Surrogate-model predictions

crystal	space group	system	method	remark	E(0/-) - E_VBM [eV]
magnesium monoxide	Fm-3m	sodium–niobium complex (Na_{Mg}–Nb_{Mg})	ML-estimated DFT-HSE06	shallow levels aren't counted	5.78